Compound & Symmetry & System & Functional & Remark & Result \\
\hline
monoclinic Yb3Nb8As4Rh18 & C2/m & - & ML-r2SCAN & - & ΔEf -0.68 eV per atom \\
bilayer LiSbO2 & - & - & ML-r2SCAN+rVV10 & this method failed a lab check & energy per unit area required to separate the layers 0.275 J m⁻² \\
rhombohedral AlIn2ScO6 & R3 & (10-14) surface plane & an ML model of the study of adsorption in HSE06+D4 (starting from r2SCAN's structures) & - & adsorption energy of fluorine from HSE06 with the D4 dispersion correction 0.30 eV \\
tetragonal CdAg2GeSe4 & I-4 & germanium monovacancy (V_Ge) & ML-r2SCAN with HSE06 band edges & further charges may be stable & trap level Et − Ev (0/-1) 0.98 eV \\
In0.625Ga0.375As0.4375P0.5625/Zn0.1875Hg0.8125S on ZnTe(001) & - & - & ML-HSE06 with spin–orbit coupling & this method failed a lab check & conduction band offset of Zn0.1875Hg0.8125S with respect to In0.625Ga0.375As0.4375P0.5625 -0.58 eV \\
orthorhombic NiMg4O5 & Cmc21 & - & ML-HSE06 & - & estimated bandgap energy 4.56 eV \\
monoclinic MoNb2Se2S4 & Cm & - & ML-HSE06 & - & estimated bandgap energy 0.00 eV \\
tetragonal MoIn2O6 & P42/mnm & iron replacing indium (Fe_In), at the chemical potential limit most favorable to the defect & ML-r2SCAN with HSE06 band edges & further charges may be stable & energy of defect formation with the Fermi level at the gap centre -0.09 eV \\
NaLiBe2I3Br3 & P1 & - & ML-GW (G0W0@r2SCAN) & - & estimated bandgap energy 6.77 eV \\
glassy molybdenum-zinc (53 at.% Mo and 47 at.% Zn) & - & - & ML-r2SCAN & a learned potential made the glass & density ρ 9.06 g/cm³ \\
triclinic KGe3 & P-1 & - & ML-r2SCAN & - & optical dielectric constant 13.5 \\
triclinic Ti2NaCl9 & P-1 & - & ML-r2SCAN+U+rVV10 & - & electron band mass 10.3 m_e \\
amorphous Tb0.7Hf0.3O1.65 gate dielectric on GaN & - & - & ML-r2SCAN with hybrid band edges & a learned potential made the glass; this method failed a lab check; 4f levels left out & conduction band discontinuity (barrier for electrons) 1.53 eV \\
amorphous ZrO2 covered by Au3Ba, with 2 interfacial O atoms per nm² & - & - & ML-r2SCAN & a learned potential made the glass; this method failed a lab check & effective workfunction Φ_eff 4.06 eV \\
orthorhombic Al4CO4(010) contacted by cubic ScSe(100) & - & - & ML-r2SCAN+rVV10 with HSE06 band edges & this method failed a lab check & n-type barrier height 1.15 eV \\
a-SiO2/a-HfO2 (oxide layer: 75% Ti + 25% B) & - & - & ML-r2SCAN & a learned potential made the glass; this method failed a lab check; the HfO2 is largely crystalline & threshold-voltage change (ΔVTH) -0.097 V \\